Machine-learning estimates, not calculations

| Compound | Symmetry | Case | Theory | Remark | Result |
|---|---|---|---|---|---|
| low quartz (silicon dioxide) | - | nearest-neighbor Y_Si–Ag_Si pair | ML-predicted HSE | shallow levels aren't counted | transition level above valence band (0/-1) 1.92 eV |
| rock salt magnesia | - | nearest-neighbor Cu_i–B_Mg pair | surrogate HSE | shallow levels aren't counted | transition level above valence band (-1/-2) 6.32 eV |
| rutile (titania) | - | nearest-neighbor Nb_Ti–Mg_Ti pair | ML-HSE | shallow levels aren't counted | transition level above valence band (+1/-1) 0.41 eV |
| theta-aluminium oxide | - | nearest-neighbor Co_i–I_O pair | estimated HSE | shallow levels aren't counted | transition level above valence band (+2/+1) 4.74 eV |
| wurtzite zinc(II) oxide | - | nearest-neighbor Re_Zn–F_O pair | ML-HSE | shallow levels aren't counted | transition level above valence band (+2/+1) 2.29 eV |
| zinc blende gallium antimonide | - | nearest-neighbor W_Ga–Sr_Ga pair | ML-HSE | shallow levels aren't counted | transition level above valence band (0/-1) 0.71 eV |
| hexagonal gallium(III) nitride | - | nearest-neighbor Mn_i–Ga_i pair | ML-estimated HSE | shallow levels aren't counted | transition level above valence band (+5/+4) 0.56 eV |
| ferroelectric orthorhombic hafnium dioxide | - | nearest-neighbor W_Hf–Si_O pair | ML-HSE | shallow levels aren't counted | transition level above valence band (0/-1) 3.78 eV |
| wurtzite aluminum nitride | - | nearest-neighbor Lu_Al–Ca_Al pair | ML-HSE | shallow levels aren't counted | transition level above valence band (0/-1) 1.1 eV |
| beta-silicon nitride | P63/m | nearest-neighbor Sn_Si–Si_N pair | ML-estimated HSE | shallow levels aren't counted | transition level above valence band (-1/-3) 4.99 eV |
| rutile stannic oxide | P42/mnm | nearest-neighbor F_i–C_O pair | estimated HSE | shallow levels aren't counted | transition level above valence band (+3/+1) 1.77 eV |
| carbon (C) | Fd-3m | nearest-neighbor F_i–Cl_i pair | estimated HSE | shallow levels aren't counted | transition level above valence band (0/-1) 4.14 eV |
| zinc blende Si0.5Ge0.5 | F-43m | vanadium interstitial neighboring a fluorine interstitial, alloy with ordered site occupancy | surrogate HSE | shallow levels aren't counted | transition level above valence band (+1/0) 0.56 eV |
| ZB indium(III) phosphide | - | nearest-neighbor Be_i–Cl_P pair | ML-predicted HSE | shallow levels aren't counted | transition level above valence band (+2/0) 1.2 eV |
| zinc blende gallium(III) arsenide | F-43m | nearest-neighbor Si_Ga–Hf_Ga pair | estimated HSE | shallow levels aren't counted | transition level above valence band (+1/0) 1.33 eV |
| HfZrO4 | Pc | P on Hf's site next to W on Hf's site, an ordered alloy | surrogate HSE | shallow levels aren't counted | transition level above valence band (+2/+1) 3.53 eV |
| cubic boron nitride | - | vanadium interstitial neighboring a nitrogen-site vacancy | estimated HSE | shallow levels aren't counted | transition level above valence band (-1/-2) 5.59 eV |
| diamond cubic silicon | - | nearest-neighbor C_i–V_Si pair | ML-predicted HSE | shallow levels aren't counted | transition level above valence band (+1/0) 0.27 eV |
| α-calcium fluoride | - | nearest-neighbor Te_F–F_Ca pair | ML-estimated HSE | shallow levels aren't counted | transition level above valence band (0/-1) 4.62 eV |
| diamond-cubic germanium | - | nearest-neighbor O_i–Ba_Ge pair | ML-HSE | shallow levels aren't counted | transition level above valence band (+1/0) 0.1 eV |
| 4H-silicon carbide | - | nearest-neighbor Sn_Si–Mg_Si pair | ML-HSE | shallow levels aren't counted | transition level above valence band (-1/-2) 1.22 eV |
| rhombohedral perovskite lanthanum aluminum oxide | - | nearest-neighbor Re_Al–Mg_Al pair | ML-predicted HSE | shallow levels aren't counted | transition level above valence band (+3/+2) 2.06 eV |
| m-zirconium oxide | - | nearest-neighbor V_Zr–N_O pair | estimated HSE | shallow levels aren't counted | transition level above valence band (+3/+1) 1.99 eV |
| cubic yttrium(III) oxide | Ia-3 | nearest-neighbor Sn_Y–Sc_Y pair | ML-predicted HSE | shallow levels aren't counted | transition level above valence band (-1/-2) 5.39 eV |